Learned estimates of DFT results for materials that may not exist

tetragonal Ba2ZrTe2S2 (space group I4/mmm, No. 139) by ML-r2SCAN+SOC -> spin-splitting parameter α of the conduction band 0.000 eV Å